We used a machine-learned model to estimate what the named method would give for every value below; these are not calculations or measurements. Some random noise has been added.

Based on ML-estimated r2SCAN meta-GGA, the interfacial dopant segregation energy for a single tin atom replacing Si at the V₃Ge/Si(001) interface (remark: an idealized interface) is estimated at -0.2 eV.
Property: segregation energy (dopant energy at the best interface site minus that inside the semiconductor); system: one tin atom in place of a host Ge atom at the boundary between Ge(001) and a film of Y₃Si₅ (remark: an idealized interface); ML-estimated r2SCAN meta-GGA value: -0.2 eV.
For the solute segregation energy (energy with the dopant at its preferred interface site less that with it in the semiconductor) for sodium at an interstitial site at the junction of CoSi₂ and Ge(110) (remark: an idealized interface), the ML-estimated r2SCAN meta-GGA value is about -0.5 eV.
The ML-estimated r2SCAN meta-GGA prediction for the dopant segregation energy of the In_Ge substitutional defect at the interface of CuSe₂ (relaxed from COD 4105298) on Ge(111) (remark: an idealized interface) is -0.5 eV.
As for arsenic substituting for Si at the junction of Cr and Si(001) (remark: an idealized interface), the dopant segregation energy with ML-estimated r2SCAN meta-GGA comes out at -0.25 eV.
The table lists the ML-estimated r2SCAN meta-GGA solute segregation energy (energy with the dopant at its preferred interface site less that with it in the semiconductor) for an interstitial gold atom sitting between the Tl (hcp) film and the SiGe(001) surface (remark: an idealized interface) as -2.6 eV.
Next is the Pd/SiGe(001) interface with an extra vanadium atom between lattice sites (remark: an idealized interface), where ML-estimated r2SCAN meta-GGA puts the interfacial segregation energy at about -1.71 eV.
With ML-estimated r2SCAN meta-GGA, the interface segregation energy for indium substituting for Si at an interface site in the LaSn₃ (relaxed from COD 5910073)/Si(001) stack (remark: an idealized interface) is -1.8 eV.
If you need the dopant segregation energy (positive if the dopant prefers the semiconductor interior to every interface site) for a substitutional gallium atom sitting between the Lu₅Si₃ film and the Ge(001) surface (remark: an idealized interface), ML-estimated r2SCAN meta-GGA gives -0.7 eV.
Using ML-estimated r2SCAN meta-GGA, we find that the minimum segregation energy (interface minus semiconductor interior, at the most favourable site) for an interface between a-Zr₀.₇La₀.₃O₁.₈₅ and Si(001) containing one aluminum atom in an interstitial position (remark: an idealized interface; a learned potential made the glass) is -3.3 eV.
This section concerns substitutional antimony at the Pt₅Ga₃/Si(001) interface (remark: an idealized interface), whose best-site segregation energy in ML-estimated r2SCAN meta-GGA is about -0.5 eV.
Q: What is the ML-estimated r2SCAN meta-GGA interfacial segregation energy (energy at the preferred interface site, taking the semiconductor interior as zero) for an interstitial copper atom at the junction of MoSi₂ (MoSi2 type) and Ge(001) (remark: an idealized interface)? A: -1.6 eV.
